(0 1 0) orthorhombic KCaBr3 surface [Pnma], from the bulk band edges | ML-HSE | valence band maximum below the vacuum level 7.20 eV
(11-23) trigonal Ti3SiPd5Pt2Au surface [P-31m] | ML-r²SCAN | work function Φ 4.64 eV
amorphous (HfO2)0.61(TeO2)0.25(TiO2)0.14 | ML-r2SCAN+rVV10 (remark: a learned potential made the glass) | Young's modulus E 105 GPa
amorphous GeO2–MgO (86 mol% GeO2, 14 mol% MgO) | ML-r2SCAN with HSE06's shift (remark: a learned potential made the glass; this method failed a lab check) | predicted Tauc band gap 4.35 eV